Neural-network predictions for materials that may not exist.

Bi(0001) bonded to B-terminated CuAl2-type Mo2B(001) / ML-r²SCAN+rVV10 (remark: this method failed a lab check) / work of separation 1.14 J/m²
CoAl(110) bonded to FeSi-type RhSi(001) / ML-r²SCAN+rVV10 (remark: this method failed a lab check) / work of separation 3.30 J/m²
In(101) bonded to anti-rutile-type Ti2N(101) / ML-r²SCAN+rVV10 (remark: this method failed a lab check) / work of separation 2.33 J/m²
Cr(110) bonded to fluorite-type NiSi2(110) / ML-r²SCAN+rVV10 (remark: this method failed a lab check) / work of separation 3.90 J/m²
Pb(111) bonded to rock salt-type ZrC(001) / ML-r²SCAN+rVV10 (remark: this method failed a lab check) / work of separation 1.22 J/m²
Ir(111) on LaB6(111) (calcium hexaboride structure) / ML-r²SCAN+rVV10 (remark: this method failed a lab check) / work of separation 3.07 J/m²
CuAu(101) bonded to rock salt-type ZrN(001) / ML-r²SCAN+rVV10 (remark: this method failed a lab check) / work of separation 2.35 J/m²
Cu3Au(111) bonded to fluorite-type BaF2(111) / ML-r²SCAN+rVV10 (remark: this method failed a lab check) / work of separation 0.48 J/m²
Co(0001) bonded to Si3N4(10−10) (β-silicon nitride type) / ML-r²SCAN+rVV10 (remark: this method failed a lab check) / work of separation 2.53 J/m²
Ni(001) bonded to rock salt-type LiCl(110) / ML-r²SCAN+rVV10 (remark: this method failed a lab check) / work of separation 0.80 J/m²
Sb(0001) bonded to fluorite-type CeO2(111) / ML-r²SCAN+rVV10 (remark: this method failed a lab check) / work of separation 0.36 J/m²
Sb(0001) bonded to spinel-type MgGa2O4(001) / ML-r²SCAN+rVV10 (remark: this method failed a lab check) / work of separation 0.36 J/m²